BaSrMnS3 [Pnma] by ML-r2SCAN+rVV10 → mean electron effective mass 0.7 electron masses